Rough figures, taken from calculations and perturbed at random.

Note that the approximate HSE E_bind (positive if bound) for neutral pair from neutral constituents for the H_i-V_O associate in A-type lanthanum oxide (remark: the atom fills the vacancy) is about 2.99 eV.
Method: approximate r²SCAN; property: energy change on moving the impurity from the main interface site to the Ga site in the bulk of In0.5Ga0.5As; structure: substitutional B on the Al, Ga or In site at the In0.5Al0.5As/In0.5Ga0.5As(001) heterointerface (sheet concentration of 1.44×10¹⁴ atoms/cm²); value: about -0.01 eV.
For the Ti3SiC2 (0001) (P63/mmc)/La2O3 (0001) (P-3m1) interface (remark: this method failed a lab check: a barrier's change between two metals on one substrate), we find the approximate r2SCAN+rVV10 with HSE06 band edges electron injection barrier to be about 1.0 eV.
Question: For selenium substituted for germanium or silicon at the interface of Si0.5Ge0.5 grown on Si(111) (sheet concentration of 1.95×10¹⁴ atoms/cm²) (remark: the alloy is an ordered stand-in), what is the energy change on moving the solute from the main interface site to a substitutional site in the 6th Si atomic layer in approximate r²SCAN? Answer: 0.0 eV.
For the N_O-Cl_O associate in baddeleyite (zirconia) (remark: Cl_O–N_O(+5) may not be converged), the approximate HSE ε(+3/+5) − Ev is 0.9 eV.
For Pb in place of Ge or Si at the interface of Ge on Si(111) (1.95×10¹⁴ per cm²), the approximate HSE E(impurity at interface) − E(impurity in bulk Si) is -0.2 eV.
For Hf_i diffusion in orthorhombic yttrium fluoride (net charge +4) (remark: The lowest form's or the saddle's largest moves, in the smaller cell and then in HSE06, add up to over 0.8 Å, so HSE06's value is less sure), approximate r²SCAN gives the upper bound on the 3D migration barrier as 1.80 eV.
This section concerns N on Te's site next to a vacancy of Zn in ZnTe (F-43m) (remark: N_Te–v_Zn can rearrange into a lower defect), whose E_bind (positive if bound) for N_Te (q = -1) + V_Zn (q = -2) -> (N_Te-V_Zn) (q = -3) in approximate HSE is about -1.2 eV.
If you need the metastable Ec − ε(−4/−3) for the Si_Hf-F_O associate in hafnium oxide (Pca21, orthorhombic) (remark: some electrons of F_O–Si_Hf(-3) may be the host's own), approximate HSE gives about 0.00 eV.
Here the valence band discontinuity ΔEv (positive if higher in Zn0.8125Cd0.1875Se0.3125Te0.6875) for the Zn0.8125Cd0.1875Se0.3125Te0.6875/CdS0.4375Te0.5625 heterojunction on GaSb(001) is given by approximate HSE06 with spin–orbit coupling as 0.12 eV.
The approximate HSE number for the E_bind (positive if bound) for neutral pair from neutral constituents of Al on Zn's site next to a vacancy of In in InGaZnO4 (P2/m, an ordered alloy) (remark: Al_Zn–v_In(0) can rearrange into a lower defect; Al_Zn–v_In can rearrange into a lower defect; the host may rearrange around v_In(0)) is 1.90 eV.
The approximate HSE impurity energy difference (In0.5Al0.5P bulk minus In0.5Ga0.5P bulk) for Ge in place of Al, Ga or In at the interface of In0.5Al0.5P on In0.5Ga0.5P(001) (1.55×10¹⁴ per cm²) is about 0.1 eV.
